Formula; Symmetry; Case; Method; Remark; Result
amorphous Fe₀.₆₅B₀.₂₆Co₀.₀₉; -; -; ML-r2SCAN; a learned potential made the glass; formation energy 0.0 eV/atom
orthorhombic Ta₂Mn₂Fe₂Si₅; Ibam; -; ML-r2SCAN; -; shear modulus 114 GPa
Ca4CuAu3; Pmm2; -; ML-r2SCAN; -; shear modulus 21 GPa
monoclinic Sr₃Ca₃Zn₄Se₅O₅; Pc; -; ML-r2SCAN; -; formation energy -2.2 eV/atom
body-centered tetragonal In; -; dilute Cr dopant; ML-r2SCAN; -; heat of solution from its element 0.8 eV
PtSn(101̄0) (P6₃/mmc) covered by MgGeAs₂(001) (I4̄2d), coincidence cell 3; -; -; ML-r2SCAN+rVV10; this method failed a lab check; work of separation 1.5 J/m²
interface between ScIr and ZnS(110); -; -; ML-r2SCAN with HSE06 band edges; this method failed a lab check; electron barrier 1.1 eV
amorphous La63Fe37 oxide; -; -; ML-r2SCAN+rVV10; a learned potential made the glass; formation energy -3.2 eV/atom
monoclinic CaPd₃Se₆; C2/m; -; ML-r2SCAN; -; shear modulus 17 GPa
SrLa2Fe2O7; I4/mmm; -; ML-r2SCAN+U and HSE06; -; static dielectric constant 40
LuTaO4; P-1; Lu and Ta on each other's sites, charge: 0; ML-r2SCAN; -; energy to exchange two nearby atoms 2.1 eV
triclinic Ca₂La₁₃; P1̄; Ca–La antisite pair, charge: 0; ML-r2SCAN; -; energy to exchange two nearby atoms -0.2 eV
R-3c Ni3C(01-12) on Imma Zn2SnO4(001) [spinel (100)]; -; -; ML-r2SCAN+rVV10; this method failed a lab check; work of separation 2.3 J/m²
Al8Zn7CuS8N8; Pmc21; -; ML-r2SCAN; -; mean linear thermal expansion at 300 K 5 ppm/K
P2Se2O; R-3m; -; ML-HSE06+D3; -; electronic permittivity 15
Ge4TeSe3; R-3m; -; ML-r2SCAN+rVV10; -; formation energy -0.1 eV/atom
interface between HfRu and SiGe(001); -; -; ML-r2SCAN with HSE06 band edges; this method failed a lab check; electron barrier 0.6 eV
rhombohedral Ra₂YWO₆; R3̄m; -; ML-r2SCANh; without LO-TO splitting; highest zone-center phonon 810 cm-1
trigonal LiThAgAs₂; P3m1; -; ML-HSEsol; -; static dielectric constant 22
monoclinic Ge₅Se₄O₆; C2; -; ML-GW (G₀W₀@r2SCAN); -; estimated band gap 3.8 eV
tetragonal SrZnSbAs; P4/mmm; neutral V_As, As-rich limit; ML-r2SCAN+rVV10; -; formation energy 1.4 eV
orthorhombic Ti₃CrIr₂; Cmmm; -; ML-r2SCAN; -; shear modulus 109 GPa
LaInO₃–Ba₀.₅Ca₀.₅SnO₃ heterointerface (substrate: LSAT(001)); -; -; an ML model of a dielectric-dependent hybrid + spin-orbit coupling; this method failed a lab check; electron barrier from the first layer into the second -1.6 eV
Zr2TaSnO6; R3; -; ML-r2SCAN+U; -; estimated band gap 0.6 eV
PbI₂ monolayer/Ta₂Se; -; -; ML-r2SCAN+rVV10 with HSE06 band edges; this method failed a lab check; electron barrier -0.3 eV
Zr2TiO6; Pbcn; -; ML-r2SCAN+rVV10; -; hole mass 3 m_e
tetragonal Ta₂Si; I4̄m2; -; ML-PBEsol + spin-orbit coupling; -; resistivity at 300 K 63 μΩ cm
orthorhombic Ba₂SnO₄; Cmce; neutral V_Sn, Sn-rich limit; ML-r2SCAN; -; formation energy 9.9 eV
Al(100) (Fm3̄m) contact to Si₂CN₄(100) (Aea2); -; -; ML-r2SCAN+rVV10 with HSE06 band edges; this method failed a lab check; electron barrier 2.8 eV
orthorhombic Ca₂NiSi₃; Fddd; -; ML-r2SCAN; -; plasma frequency 2.9 eV
Pt(111) (Fm3̄m) contact to SiO₂(001) (P4₁2₁2); -; -; ML-r2SCAN+rVV10 with HSE06 band edges; this method failed a lab check; electron barrier 4.2 eV
triclinic Nb₄InFeC₄; P1̄; -; ML-r2SCAN; -; estimated band gap 0.0 eV